## AlInSeTe (R3m)
ML-r2SCAN+rVV10 results
hole effective mass: 0.4 mₑ

## LaHfPb3CO9 (P-1)
ML-r2SCAN results
hole effective mass: 2.8 mₑ

## Ba5Os3O15Br (P63cm)
ML-r2SCAN results
hole effective mass: 33 mₑ

## Al₂BaBr₄Cl₄ (Pmm2)
ML-r2SCAN+rVV10 results
hole effective mass: 4 mₑ

## ordered Hf₀.₅Zr₀.₅F₄ (C2)
ML-r2SCAN results
hole effective mass: 11 mₑ

## F₆MnRb₂Sr (Fm3̄m)
ML-r2SCAN+U results
hole effective mass: 10 mₑ

## C₃Ca₂MgO₉ (P6₃/mmc)
ML-r2SCAN results
hole effective mass: 2.7 mₑ

## In₂N₃Sc (Pnma)
ML-r2SCAN results
hole effective mass: 1.3 mₑ

## LiGeLuTe3 (R3m)
ML-r2SCAN+rVV10 results
hole effective mass: 0.6 mₑ

## LiMn8H3F12 (Pnma)
ML-r2SCAN+U results
hole effective mass: 10 mₑ

## Au₂CuGaO₆ (C2/c)
ML-r2SCAN+rVV10 results
hole effective mass: 3 mₑ

## Be₆Co₂In₄P₁₂S₁₁Se₃₃ (P2₁2₁2₁)
ML-r2SCAN results
hole effective mass: 4 mₑ